Values estimated by a neural network for materials that may not exist (not first-principles results).

Nb9Pt15Au10O6 [P42/n] by ML-r2SCAN → light transmittance τv of a 10 nm layer 20.2 %
NiAg3 [Pm-3m] by ML-r2SCAN → light transmittance τv of a 10 nm layer 29.4 %
Pr4Nb12Cu3GeSb11 [P3m1] by ML-r2SCAN → light transmittance τv of a 10 nm layer 24.4 %
Y3Cu4Si2 [C2/m] by ML-r2SCAN → light transmittance τv of a 10 nm layer 40.5 %
Au2Pt [I4/mmm] by ML-r2SCAN → light transmittance τv of a 10 nm layer 27.1 %
TiCoLaGa [F-43m] by ML-r2SCAN → light transmittance τv of a 10 nm layer 20.0 %
BaB12 [Fm-3m] by ML-r2SCAN → light transmittance τv of a 10 nm layer 43.1 %
Pr4AuN7 [P-3] by ML-r2SCAN → light transmittance τv of a 10 nm layer 57.9 %
ZrTa8Tl2Co2Te13 [C2/m] by ML-r2SCAN+rVV10 → light transmittance τv of a 10 nm layer 32.0 %
SrZn5 [Cmcm] by ML-r2SCAN → light transmittance τv of a 10 nm layer 15.8 %
IrIn5Ni6 [P2/m] by ML-r2SCAN → light transmittance τv of a 10 nm layer 32.9 %
Hf2RuGa3 [P6_3/mmc] by ML-r2SCAN → light transmittance τv of a 10 nm layer 22.9 %
Sc2Pd5Ga [Pbam] by ML-r2SCAN → light transmittance τv of a 10 nm layer 16.4 %
LaPtH6 [P4/mmm] by ML-r2SCAN → light transmittance τv of a 10 nm layer 79.2 %
MoRhO4 [Cmmm] by ML-r2SCAN+U → light transmittance τv of a 10 nm layer 58.8 %
ScHfLa2Zn2 [P-3m1] by ML-r2SCAN → light transmittance τv of a 10 nm layer 20.8 %